# Learned estimates of DFT results for known or invented materials

Task: estimate the ML-HSE result for ordered Ta0.5Nb0.5SiN3 (P-1).
Answer: estimated E_g 2.0 eV

Q: What does ML-r²SCAN give for BaInYF6 (P3m1)?
A: The m_e* is 0.9 mₑ.

Task: estimate the ML-r²SCAN result for amorphous Si69Cu27Na4 oxide (remark: a learned potential made the glass).
Answer: zero-frequency dielectric constant 5.3

Task: estimate the ML-r²SCAN result for an isolated Mo impurity in fcc platinum.
Answer: impurity solution energy relative to its pure element -1.8 eV

Q: What does ML-r²SCAN give for Ge in Ni at 700 K?
A: The grain boundary segregation free energy is -0.4 eV.

Q: What does ML-r²SCAN give for the (010) Ba5Ag2AuO surface (Cmc2_1)?
A: The electron work function is 2.3 eV.

Q: What does ML-r2SCAN+D3 give for Ge34Ga14Se35Te17 glass (remark: a learned potential made the glass)?
A: The energy of formation (E_form) is -0.2 eV/atom.

Task: estimate the ML-r2SCAN+rVV10 result for amorphous Si54Mg24Al22 oxide (remark: a learned potential made the glass).
Answer: formation energy relative to the pure elements -3.0 eV/atom

Task: estimate the ML-r²SCAN result for RaSr3F8 (Pm-3m).
Answer: electronic dielectric permittivity ε_el (r2SCAN meta-GGA) 2.2

Task: estimate the ML model of a learned potential result for Ge18Si10Ga3Te69 glass.
Answer: density ρ 5.0 g cm⁻³

Q: What does ML-HSE give for KIn4Br5 (I4/m)?
A: The electronic dielectric constant is 5.0.

Q: What does ML-GGA-PBEsol give for the (101) RhCu4 surface (I4/m)?
A: The electron work function is 4.7 eV.